formula	symmetry	system	method	remark	result
melt-quenched amorphous tin indium tungsten oxide (Sn₀.₇₂In₀.₂₁W₀.₀₇O₁.₉₆₅)	-	-	ML-r2SCAN+rVV10	a learned potential made the glass	Young's modulus of elasticity 118 GPa
ZnInVF₆	C2, monoclinic	-	ML-r2SCAN+rVV10	-	effective mass (holes) 5 m_0
AlSiTe	Pbca, orthorhombic	(0 0 1) surface	ML-r2SCAN	-	E_ads(H) from r2SCAN 1.2 eV
SrIn₂Se₄	Fd3̄m, cubic	Li atom occupying a Sr lattice site (Li_Sr), at the allowed chemical potentials that minimize its formation energy	ML-r2SCAN with HSE06 band edges	further charges may be stable	formation energy for E_F in the middle of the band gap 0.5 eV
Sr₃Pd₂Ag₂Ge₄	Immm, orthorhombic	(0 1 0) surface	ML-r2SCAN	-	surface energy σ 0.9 J/m^2
ordered Mg₀.₂₅Zn₇Cd₁.₇₅BeS₁₀	P3m1, trigonal	-	ML-r2SCAN	-	effective mass (holes) 1.2 m_0
Y(0001) bonded to W₂C(111) (ζ-Fe2N type)	-	-	ML-r2SCAN+rVV10	this method failed a lab check	work of interfacial separation per unit area 3.6 J/m^2
Cu₃₂Ni₁₇	P4̄m2, tetragonal	neutral Ni monovacancy (V_Ni), Ni-rich	ML-r2SCAN	-	defect formation enthalpy ΔH_f 0.8 eV
Mg₃Ni₂IrCu₃	P6̄2m, hexagonal	-	ML-r2SCAN	-	formation enthalpy -0.1 eV per atom
Sc₃ZnAl	Cmcm, orthorhombic	(0 1 0) surface	ML-r2SCAN	-	vacuum work function 3.4 eV
Hf₄ZrC₄	C2/m, monoclinic	-	ML-r2SCAN	-	rigidity modulus 151 GPa
Au5AlP	P4/mmm	-	ML-r2SCAN	-	estimated VBM–CBM gap 0.0 eV